ML-r2SCAN+U gives NaInUCl₆ (P3̄1c) an electron effective mass of 29 electron masses. ML-r2SCAN meta-GGA gives K3CrN3 (Cmc21) an electron effective mass of 1.64 electron masses.